ML estimates for real and hypothetical materials.

Calculations on Cs2 S4 Te1 (C2/m, #12) with ML-r²SCAN+rVV10 yield a B0 of 20.6 GPa.
With ML-r²SCAN+U, we obtain for Hf7 O9 Si2 (P6̄2m, #189) a B0 of 202 GPa.
Calculations on B16 Cd1 Ga2 Ni5 Ta8 (P4/n, #85) with ML-r²SCAN yield a B0 of 249 GPa.
Calculations on Bi1 La1 Se4 (P2₁, #4) with ML-r²SCAN yield a B0 of 42.8 GPa.